| Crystal | Functional | Remark | Electron barrier from the first layer into the second [eV] |
|---|---|---|---|
| InGaAs (In content 50%)/In<sub>0.4375</sub>Al<sub>0.0625</sub>Ga<sub>0.5</sub>As<sub>0.875</sub>Sb<sub>0.125</sub> heterojunction (substrate: GaSb(001)) | ML-HSE06 with spin–orbit coupling | this method failed a lab check | 0.09 |
| ZnCdTe (Zn content 50%)/CdTe heterojunction (substrate: CdTe(001)) | ML-HSE06 with spin–orbit coupling | this method failed a lab check | -0.17 |
| SiGe (Ge content 50%)/SiGe (Ge content 71.875%) heterojunction (substrate: Si<sub>0.25</sub>Ge<sub>0.75</sub>(110)) | ML-HSE06 with spin–orbit coupling | this method failed a lab check | 0.11 |
| GaSb/In<sub>0.25</sub>Al<sub>0.75</sub>As<sub>0.3125</sub>Sb<sub>0.6875</sub> heterojunction (substrate: InAs<sub>0.6875</sub>Sb<sub>0.3125</sub>(001)) | ML-HSE06 with spin–orbit coupling | this method failed a lab check | 0.43 |
| ZnTe/CdSTe (Te content 31.25%) heterojunction (substrate: InP(110)) | ML-HSE06 with spin–orbit coupling | this method failed a lab check | -1.30 |
| ZnCdSe (Zn content 68.75%)/AlAsP (P content 43.75%) heterojunction (substrate: Zn<sub>0.75</sub>Cd<sub>0.25</sub>Se(001)) | ML-HSE06 with spin–orbit coupling | this method failed a lab check | 0.20 |
| In<sub>0.3125</sub>Al<sub>0.3125</sub>Ga<sub>0.375</sub>As<sub>0.5</sub>Sb<sub>0.5</sub>/InAlAs (In content 43.75%) heterojunction (substrate: InP(001)) | ML-HSE06 with spin–orbit coupling | this method failed a lab check | -0.07 |
| GaAs/InAlP (In content 6.25%) heterojunction (substrate: Ge(110)) | ML-HSE06 with spin–orbit coupling | this method failed a lab check | -0.14 |